Surrogate-model predictions for materials that may not exist:

Formula; Symmetry; System; Theory; Remark; Result
Ag3B3Mg6O4S8; No. 26; temperature: 300; ML-r2SCAN meta-GGA; -; mean lattice thermal conductivity with one isotope of each element at 300 K by the Boltzmann equation in r2SCAN 1.13 W/(m K)
AlSbTi6; No. 200; Ti_Al + Al_Ti antisite pair, charge: 0; ML-r2SCAN meta-GGA; -; energy to exchange two nearby atoms 0.76 eV
DyFeSc; No. 62; (210) face; ML-r2SCAN meta-GGA; -; adsorption energy of S by r2SCAN -3.55 eV
Ag3NbNiO5; No. 144; -; ML-r2SCAN+U+rVV10; without LO-TO splitting; highest zone-center phonon frequency 726 cm⁻¹
Ge2Rh3; No. 51; -; ML-r2SCAN meta-GGA; -; formation energy -0.47 eV per atom
AuO3Sc; No. 65; (010) face; ML-r2SCAN meta-GGA; -; ionization potential 6.62 eV
amorphous SiO2/HfO2 with a mixed-oxide dipole layer (50% Bi, 50% Ti); -; -; ML-r2SCAN meta-GGA; "a learned potential made the glass; this method failed a lab check; the HfO2 is largely crystalline"; threshold shift -0.402 V
RbSc5Se8; No. 12; (110) face; ML-r2SCAN+rVV10; -; ionization potential 5.05 eV
Ca3Ni2Si3; No. 63; -; ML-r2SCAN meta-GGA; without LO-TO splitting; highest zone-center phonon frequency 365 cm⁻¹
HfPtTe4; No. 31; -; ML-DD-RSH-CAM with spin-orbit coupling; -; estimated band gap 0.18 eV
film of Ir on InAlAs2(110); -; -; ML-r2SCAN meta-GGA; -; interface energy 0.85 J/m²
Al0.5B0.5O1.29N0.14–GaN interface; -; -; ML-r2SCAN with hybrid band edges; "a learned potential made the glass; this method failed a lab check"; electron barrier 3.58 eV